Machine-learning estimates, not calculations

orthorhombic NiSi(001)/rhombohedral RbTbSe2(10-11) junction
functional: estimated r²SCAN+rVV10
remark: this method failed a lab check: work of separation
work of separation (WoS): 0.7 J/m^2

monoclinic HfTe3(001)/orthorhombic Sb2S3(100) junction
functional: estimated r²SCAN+rVV10
remark: this method failed a lab check: work of separation
work of separation (WoS): 0.3 J/m^2

hexagonal Sr(0001)/cubic TaIr3(111) junction
functional: estimated r²SCAN+rVV10
work of separation (WoS): 2.6 J/m^2

Pnma NiGe(011) on P6/mmm ThIr5(10-10)
functional: estimated r²SCAN+rVV10
work of separation (WoS): 3.8 J/m^2

P-6m2 WC(10-10) on I-42d CuBSe2(110)
functional: estimated r²SCAN+rVV10
remark: this method failed a lab check: work of separation
work of separation (WoS): 1.3 J/m^2

P63/mmc Cr2AlC(0001) on P63mc CdS(11-20)
functional: estimated r²SCAN+rVV10
remark: this method failed a lab check: work of separation
work of separation (WoS): 2.4 J/m^2

cubic CsHgF3(100)/CaFe2O4-type SrY2O4(001) junction
functional: estimated r²SCAN+rVV10
work of separation (WoS): 1.8 J/m^2

Al3Sc(111) on NaTaO3(010) (orthorhombic perovskite structure)
functional: estimated r²SCAN+rVV10
remark: this method failed a lab check: a work of adhesion's change between two substrates
interfacial cleavage energy: 0.8 J/m^2